Estimates for ideal, clean interfaces

{"formula": "Fm-3m YB12(111) on R3m InSe(0001)", "xc": "ML-estimated r2SCAN+rVV10", "remark": "this method failed a lab check: work of separation", "work of separation per unit area [J m⁻²]": 0.3}
{"formula": "orthorhombic SrSn(010) covered by hexagonal LaZn5(11-21)", "xc": "ML-estimated r2SCAN+rVV10", "work of separation per unit area [J m⁻²]": 1.4}
{"formula": "cubic SrPd2(100) covered by cubic LaMg(100)", "xc": "ML-estimated r2SCAN+rVV10", "work of separation per unit area [J m⁻²]": 2.5}
{"formula": "hexagonal SrAgP(10-10) covered by NaCl-type ThGe(100)", "xc": "ML-estimated r2SCAN+rVV10", "remark": "this method failed a lab check: work of separation", "work of separation per unit area [J m⁻²]": 1.2}
{"formula": "trigonal MgBr2(0001) covered by orthorhombic LiC(101)", "xc": "ML-estimated r2SCAN+rVV10", "work of separation per unit area [J m⁻²]": 0.2}
{"formula": "cubic RhSi(110) covered by pyrite-type PdSb2(110)", "xc": "ML-estimated r2SCAN+rVV10", "work of separation per unit area [J m⁻²]": 2}
{"formula": "tetragonal AlInAs2(100) [zincblende (110)] covered by PbFCl-type LaSF(101)", "xc": "ML-estimated r2SCAN+rVV10", "work of separation per unit area [J m⁻²]": 1}
{"formula": "L12 ScRh3(100) covered by orthorhombic ZrPtGe(001)", "xc": "ML-estimated r2SCAN+rVV10", "work of separation per unit area [J m⁻²]": 4.5}
{"formula": "cubic Mg3NF3(100) covered by cuprite Cu2O(110)", "xc": "ML-estimated r2SCAN+rVV10", "work of separation per unit area [J m⁻²]": 1.7}
{"formula": "β-PbF2(110) covered by cubic Fe(110)", "xc": "ML-estimated r2SCAN+rVV10", "remark": "this method failed a lab check: work of separation", "work of separation per unit area [J m⁻²]": 1}
{"formula": "rhombohedral HgIn(01-12) covered by perovskite Ti3AlC(100)", "xc": "ML-estimated r2SCAN+rVV10", "work of separation per unit area [J m⁻²]": 2.1}
{"formula": "fcc Pd(111) covered by bcc Li(110)", "xc": "ML-estimated r2SCAN+rVV10", "work of separation per unit area [J m⁻²]": 3.1}
{"formula": "I4/mcm Hf2Si(211) on P-421m BaS3(100)", "xc": "ML-estimated r2SCAN+rVV10", "remark": "this method failed a lab check: work of separation", "work of separation per unit area [J m⁻²]": 2.8}
{"formula": "rock salt-structured KBr(001)–Ga(010) interface", "xc": "ML-estimated r2SCAN+rVV10", "remark": "this method failed a lab check: a work of adhesion's change between two substrates", "interface separation energy [J m⁻²]": 0.3}
{"formula": "I41/amd Mo2N(101) on Pnma SnSe(100)", "xc": "ML-estimated r2SCAN+rVV10", "remark": "this method failed a lab check: work of separation", "work of separation per unit area [J m⁻²]": 2.6}
{"formula": "hexagonal CdS(0001)A covered by InSe(0001) (P-6m2)", "xc": "ML-estimated r2SCAN+rVV10", "work of separation per unit area [J m⁻²]": 0.3}